Machine-learning estimates, not calculations

## R-3m PtCoO2(0001) on P42/mnm MoO2(100)
surrogate r2SCAN+rVV10 results
work of separation: 3.4 J/m²

## CrB-type NiB(010)/face-centered cubic Pt(111)
surrogate r2SCAN+rVV10 results
work of separation: 3.5 J/m²

## Pm-3m ZrRu(110) on P4/mmm Ca3BN3(110)
surrogate r2SCAN+rVV10 results
remark: this method failed a lab check: work of separation
work of separation: 1.8 J/m²

## cubic GaP(110)/loellingite FeAs2(010)
surrogate r2SCAN+rVV10 results
work of separation: 1.6 J/m²

## cubic BaNbO3(110)/antifluorite K2Te(110)
surrogate r2SCAN+rVV10 results
remark: this method failed a lab check: work of separation
work of separation: 0.8 J/m²

## cubic ScS(100)/orthorhombic ZrPtGe(101)
surrogate r2SCAN+rVV10 results
work of separation: 1.8 J/m²

## hexagonal V2AlC(0001)/cubic V3Sn(110)
surrogate r2SCAN+rVV10 results
work of separation: 5.1 J/m²

## trigonal PtSe2(0001)/cubic SnF3(111)
surrogate r2SCAN+rVV10 results
remark: this method failed a lab check: work of separation
work of separation: 0.2 J/m²

## hexagonal Nb2GaC(0001)/tetragonal Fe2B(101)
surrogate r2SCAN+rVV10 results
work of separation: 4.7 J/m²

## orthorhombic CdP2(100)/cubic antiperovskite Sr3BiN(100)
surrogate r2SCAN+rVV10 results
work of separation: 1.2 J/m²

## Ir(111) on Ta-ended Ta2B(001) (CuAl2 structure)
surrogate r2SCAN+rVV10 results
remark: this method has passed no lab check, and failed one on pairs that react
work of separation: 6.1 J/m²

## cubic YZn(100)/cubic KCl(100)
surrogate r2SCAN+rVV10 results
remark: this method failed a lab check: work of separation
work of separation: 0.3 J/m²

## cubic LuMg(110)/rhombohedral RbLaS2(10-14)
surrogate r2SCAN+rVV10 results
remark: this method failed a lab check: work of separation
work of separation: 0.8 J/m²

## Li(110)–MgWO4(010) interface
surrogate r2SCAN+rVV10 results
remark: this method failed a lab check: a work of adhesion's change between two substrates
work of separation: 1.2 J/m²

## cubic GaSb(110)/cubic ScPdSb(110)
surrogate r2SCAN+rVV10 results
work of separation: 1.9 J/m²

## Mg(0001) on Ga2O3(0001) (corundum structure)
surrogate r2SCAN+rVV10 results
remark: this method failed a lab check: a work of adhesion's change between two substrates
work of separation: 1.9 J/m²

## Pm-3m ScAl3(110) on P63/mmc Zr3Al3C5(0001)
surrogate r2SCAN+rVV10 results
work of separation: 2.4 J/m²

## orthorhombic CrB(111)/face-centered cubic Pb(100)
surrogate r2SCAN+rVV10 results
work of separation: 1.7 J/m²

## P63/mmc NiSb(0001) on R3m ZrCl2(0001)
surrogate r2SCAN+rVV10 results
remark: this method failed a lab check: work of separation
work of separation: 0.6 J/m²

## tetragonal Mo5Si3(100)/cubic Ag2O(100)
surrogate r2SCAN+rVV10 results
remark: this method failed a lab check: work of separation
work of separation: 4 J/m²

## tetragonal MoO2(001)/tetragonal Zr2Si(001)
surrogate r2SCAN+rVV10 results
work of separation: 4.5 J/m²

## cubic Mo3Si(111)/tetragonal Sn(101)
surrogate r2SCAN+rVV10 results
work of separation: 3.1 J/m²

## cubic CaS(100)/orthorhombic FeP2(101)
surrogate r2SCAN+rVV10 results
work of separation: 0.9 J/m²

## δ-TaNi3(100)/cubic CdSe(111)A
surrogate r2SCAN+rVV10 results
remark: this method failed a lab check: work of separation
work of separation: 1.6 J/m²